Properties predicted by machine learning for known or invented materials (not first-principles results).

A neutral Y vacancy in YMgZn (P-62m) (Y-rich) was studied in ML-r2SCAN meta-GGA, where its energy of formation equals 2.8 eV.
Within ML-r2SCAN meta-GGA, a neutral Mg vacancy in BaMgSi (Pnma) (Mg-rich) is found to have an energy of formation of 1.4 eV.
Va(Ca)^{0} in Ca6Cu2Si9 (Fmmm, No. 69) (Ca-rich) was studied in ML-r2SCAN meta-GGA, where its energy of formation equals 3.1 eV.
Va(Ni)^{0} in CaLaNi2Pd2 (Pmm2, No. 25) (Ni-rich) was studied in ML-r2SCAN meta-GGA, where its energy of formation equals 0.3 eV.
Within ML-r2SCAN meta-GGA, Va(Zr)^{0} in Zr3Al3C5 (P63/mmc, No. 194) (Zr-rich) is found to have an energy of formation of 6.3 eV.
Va(S)^{0} in MgCa4S5 (I-4, No. 82) (S-rich) was studied in ML-HSE06 hybrid DFT, where its energy of formation equals 5.0 eV.
Within ML-r²SCAN+rVV10, Va(Hg)^{0} in La15Ag2Hg2Sb (R-3c, No. 167) (Hg-rich) is found to have an energy of formation of 2.4 eV.
A neutral Sr vacancy in Sr3CaS4 (P4/mmm) (Sr-rich) was studied in ML-r²SCAN+rVV10, where its energy of formation equals 7.9 eV.
A neutral Zn vacancy in Cu3Zn2Ga3S8 (Cmce) (Zn-rich) was studied in ML-r2SCAN meta-GGA, where its energy of formation equals 2.1 eV.
Within ML-r2SCAN meta-GGA, Va(Ga)^{0} in NiRuGaAl (F-43m, No. 216) (Ga-rich) is found to have an energy of formation of 0.9 eV.
Within ML-r²SCAN+U, Va(O)^{0} in Sc2VO3 (Immm, No. 71) (O-rich) is found to have an energy of formation of 6.6 eV.
Within ML-r2SCAN meta-GGA, Va(Ir)^{0} in ScNb3Ni2Ir27Pt9Rh6 (Amm2, No. 38) (Ir-rich) is found to have an energy of formation of 0.8 eV.
Within ML-r2SCAN meta-GGA, a neutral O vacancy in Sr6TiO8 (Fm-3m) (O-rich) is found to have an energy of formation of 6.5 eV.
Within ML-r2SCAN meta-GGA, Va(Ga)^{0} in Ga3V2Ge4 (P21/c, No. 14) (Ga-rich) is found to have an energy of formation of 0.7 eV.
A neutral Mg vacancy in CuMgF5 (C2/c) (Mg-rich) was studied in ML-r2SCAN meta-GGA, where its energy of formation equals 12.9 eV.
Va(Np)^{0} in NpZrF6 (I4/mmm, No. 139) (Np-rich) was studied in ML-r²SCAN+U, where its energy of formation equals 3.2 eV.
A neutral P vacancy in TiRu2P3 (Pmn21) (P-rich) was studied in ML-r2SCAN meta-GGA, where its energy of formation equals 2.2 eV.
Within ML-r2SCAN meta-GGA, a neutral N vacancy in La7AcZr6N14 (R-3) (N-rich) is found to have an energy of formation of 3.7 eV.
Va(O)^{0} in LiTi9O10 (P-1, No. 2) (O-rich) was studied in ML-r2SCAN meta-GGA, where its energy of formation equals 5.7 eV.
Within ML-r2SCAN meta-GGA, a neutral N vacancy in Ca21B6N20 (P2) (N-rich) is found to have an energy of formation of 0.9 eV.
Va(Mg)^{0} in Mg3Rh4Ga (P4/mmm, No. 123) (Mg-rich) was studied in ML-r2SCAN meta-GGA, where its energy of formation equals 3.2 eV.
Va(N)^{0} in RhNb31N32 (Pm-3m, No. 221) (N-rich) was studied in ML-r2SCAN meta-GGA, where its energy of formation equals -0.4 eV.
Va(O)^{0} in Ag2CO3 (P212121, No. 19) (O-rich) was studied in ML-r2SCAN meta-GGA, where its energy of formation equals 3.0 eV.
Within ML-r2SCAN meta-GGA, Va(N)^{0} in Al3InN (Pm-3m, No. 221) (N-rich) is found to have an energy of formation of 2.5 eV.
Va(O)^{0} in BaGeTeO6 (P-6c2, No. 188) (O-rich) was studied in ML-r2SCAN meta-GGA, where its energy of formation equals 3.0 eV.
Within ML-r2SCAN meta-GGA, Va(N)^{0} in CrHf2N2 (I4/mmm, No. 139) (N-rich) is found to have an energy of formation of 3.7 eV.
Within ML-r2SCAN meta-GGA, Va(Se)^{0} in Sb4IrSe3 (Pm-3m, No. 221) (Se-rich) is found to have an energy of formation of 0.8 eV.
Within ML-r²SCAN+U, Va(O)^{0} in Rb4In2SnTa2O12 (P-3m1, No. 164) (O-rich) is found to have an energy of formation of 4.8 eV.
Va(Te)^{0} in CsSc3Nb3Te6 (P21/m, No. 11) (Te-rich) was studied in ML-r²SCAN+rVV10, where its energy of formation equals 3.5 eV.
Within ML-r2SCAN meta-GGA, Va(In)^{0} in Ba4In3 (R-3m, No. 166) (In-rich) is found to have an energy of formation of 1.1 eV.
A neutral Ge vacancy in Fe2Ge (Pnma) (Ge-rich) was studied in ML-r2SCAN meta-GGA, where its energy of formation equals 1.0 eV.
A neutral Y vacancy in YCuSn2 (Cmcm) (Y-rich) was studied in ML-r2SCAN meta-GGA, where its energy of formation equals 2.3 eV.